Estimates for ideal, clean interfaces

PtSi(101) (Pnma)/DyCl3(010) (Cmcm) interface by ML-predicted r2SCAN+rVV10 (remark: this method failed a lab check: work of separation) => W_sep 0.61 J/m^2
VNi3(001) (I4/mmm)/NdS(100) (Fm-3m) interface by ML-predicted r2SCAN+rVV10 => W_sep 2.48 J/m^2
TmIn3(110) (Pm-3m)/Ag(100) (Fm-3m) interface by ML-predicted r2SCAN+rVV10 => W_sep 1.79 J/m^2
P-3m1 PtSe2(0001) on P21/c Co2Al9(101) by ML-predicted r2SCAN+rVV10 => W_sep 1.32 J/m^2
Nb3S4(10-10) (P63/m)/4H SiC(10-10) interface by ML-predicted r2SCAN+rVV10 (remark: this method failed a lab check: work of separation) => W_sep 1.94 J/m^2
Sn(100) (I41/amd)/RbCaF3(110) (Pm-3m) interface by ML-predicted r2SCAN+rVV10 (remark: this method failed a lab check: work of separation) => W_sep 0.46 J/m^2
Ni3Sn4(20-1) (C2/m)/PbTiO3(100) (P4mm) interface by ML-predicted r2SCAN+rVV10 (remark: this method failed a lab check: work of separation) => W_sep 0.92 J/m^2
Hf(0001)/CaO(110) stack by ML-predicted r2SCAN+rVV10 (remark: this method failed a lab check: a work of adhesion's change between two substrates) => W_sep 2.14 J/m^2
Fd-3m MgCu2(111) on P41212 SiO2(101) by ML-predicted r2SCAN+rVV10 (remark: this method failed a lab check: work of separation) => W_sep 2.85 J/m^2